Surrogate-model predictions

When a complex of Cl on the O site and an extra, interstitial O atom in cubic In2O3 is calculated with ML-predicted HSE06 (remark: shallow levels aren't counted), the +1/-1 charge-state transition energy above the VBM is 1.83 eV. When one S atom in place of a host O atom adjacent to a single Li interstitial in rhombohedral LaAlO3 is calculated with ML-estimated HSE06 (remark: shallow levels aren't counted), the +3/+1 level relative to the VBM is 1.45 eV. When a nearest-neighbor pair of a K_i interstitial and a K atom at an interstitial site in α-quartz SiO2 is calculated with ML-estimated HSE06 (remark: shallow levels aren't counted), the transition level above valence band (+2/0) is 5.05 eV. We ran ML-predicted HSE06 on O in place of one S atom beside Mg in place of one Mo atom in bulk 2H-MoS2 (remark: shallow levels aren't counted) and found that its ε(0/-1) − E_V is 0.36 eV. When a nearest-neighbor pair of an O atom at an interstitial site and substitutional Zn on the Al sublattice in sapphire (Al2O3) is calculated with surrogate HSE06 (remark: shallow levels aren't counted), the location of ε(0/-1) above the valence band edge is 1.93 eV. We ran ML-predicted HSE06 on interstitial Na beside interstitial Co in monoclinic HfO2 (P21/c) (remark: shallow levels aren't counted) and found that its +4/+3 charge-state transition energy above the VBM is 1.19 eV. When the nearest-neighbour configuration of the Cu_Ga substitutional defect and an interstitial F atom in β-Ga2O3 is calculated with ML-predicted HSE06 (remark: shallow levels aren't counted), the +1/0 level relative to the VBM is 0.57 eV. We ran surrogate HSE06 on La on B's site next to Mg on B's site in h-BN (P63/mmc) (remark: shallow levels aren't counted) and found that its 0/-1 ionization level above the VBM is 2.71 eV. We ran estimated HSE06 on an oxygen interstitial beside a missing nitrogen atom in β-Si3N4 (remark: shallow levels aren't counted) and found that its thermodynamic +1/-1 level above the valence band is 1.88 eV. We ran ML-predicted HSE06 on a sulfur atom occupying an oxygen site next to a vacancy on the germanium site in α-quartz GeO2 (remark: shallow levels aren't counted) and found that its 0/-2 level relative to the VBM is 4.28 eV. We ran ML-predicted HSE06 on the As_N-K_i pair in wurtzite GaN (remark: shallow levels aren't counted) and found that its +2/+1 level relative to the VBM is 0.05 eV. When a complex of a vanadium interstitial defect and a substitutional palladium dopant in Si-I is calculated with ML-predicted HSE06 hybrid DFT (remark: shallow levels aren't counted), the (+/0) defect level above the top of the valence band is 0.64 eV. We ran estimated HSE06 on Ge in place of one La atom paired with Re replacing a La atom in hexagonal La2O3 (remark: shallow levels aren't counted) and found that its transition level above valence band (+5/+4) is 1.58 eV. We ran ML-estimated HSE06 on C on P's site next to La on In's site in zinc-blende InP (remark: shallow levels aren't counted) and found that its thermodynamic charge transition level (0/-1) from the valence band is 0.13 eV. When Ta on Sr's site next to interstitial Ni in tetragonal SrTiO3 is calculated with estimated HSE06 (remark: shallow levels aren't counted), the transition level above valence band (+3/+2) is 2.85 eV. We ran ML-HSE06 on Te in place of one O atom paired with a Li interstitial in monoclinic ZrO2 (remark: shallow levels aren't counted) and found that its ε(+1/-1) − E_V is 4.9 eV. We ran ML-predicted HSE06 on the C_O-Si_Zr complex in Hf0.5Zr0.5O2 in hafnia's polar orthorhombic form, with Hf and Zr in alternate (001) planes (remark: shallow levels aren't counted) and found that its transition level above valence band (+2/+1) is 3.42 eV. We ran ML-HSE06 on the 1NN complex of one Si atom in place of a host Ge atom with Au occupying one Ge site in diamond-cubic Ge (Fd-3m) (remark: shallow levels aren't counted) and found that its -1/-2 charge-state transition energy above the VBM is 0.69 eV. When P on C's site next to Se on C's site in beta-SiC is calculated with estimated HSE06 (remark: shallow levels aren't counted), the ε(+3/+1) referenced to the valence band edge is 2 eV. When the first-neighbour pair formed by W on the Ge sublattice and the Na interstitial in SiGe, ordered as zinc blende (the real alloy is random) is calculated with ML-predicted HSE06 (remark: shallow levels aren't counted), the transition level above valence band (+1/0) is 1.02 eV. We ran ML-predicted HSE06 on zinc on the magnesium site beside a boron atom occupying a magnesium site in rock-salt MgO (remark: shallow levels aren't counted) and found that its +2/+1 level relative to the VBM is 0.78 eV. We ran ML-HSE06 on the first-neighbour pair formed by the Re-on-W substitution and one Na atom in an interstitial position in bulk 2H-WS2 (remark: shallow levels aren't counted) and found that its thermodynamic charge transition level (+2/+1) from the valence band is 0.54 eV. We ran ML-HSE06 on the C_O-Cl_i pair in rutile SnO2 (remark: shallow levels aren't counted) and found that its +5/+3 charge-state transition energy above the VBM is 1.06 eV. We ran ML-estimated HSE06 on the Na interstitial adjacent to the vanadium interstitial in zinc blende gallium antimonide (F-43m, No. 216) (remark: shallow levels aren't counted) and found that its (2+/+) level relative to the valence band maximum is 0.4 eV. When the nearest-neighbour configuration of C at an interstitial site and an interstitial Cl atom in B4 ZnO is calculated with ML-estimated HSE06 (remark: shallow levels aren't counted), the ε(+2/+1) referenced to the valence band edge is 0.97 eV. We ran ML-HSE06 on the 1NN complex of Si on the As sublattice with F on the As sublattice in cubic GaAs (remark: shallow levels aren't counted) and found that its +1/-1 ionization level above the VBM is 0.96 eV. We ran estimated HSE06 on Br at a site normally held by Te next to one N atom in an interstitial position in zinc-blende CdTe (remark: shallow levels aren't counted) and found that its ε(+2/+1) referenced to the valence band edge is 0.09 eV. When the Si_Al-W_Al complex in zinc-blende AlAs is calculated with surrogate HSE06 (remark: shallow levels aren't counted), the location of ε(+3/+2) above the valence band edge is 0.26 eV. When the Ba-on-Be substitution in the first coordination shell of the Na interstitial in α-BeO is calculated with estimated HSE06 (remark: shallow levels aren't counted), the ε(+3/+2) − E_V is 0.03 eV. We ran estimated HSE06 on Nb on the W sublattice as a nearest neighbour of the Ga_W substitutional defect in bulk 2H-WSe2 (remark: shallow levels aren't counted) and found that its transition level above valence band (-1/-2) is 0.69 eV. We ran ML-estimated HSE06 on F on C's site next to Mg on C's site in C (Fd-3m) (remark: shallow levels aren't counted) and found that its position of the -1/-2 level above the VBM is 4.67 eV.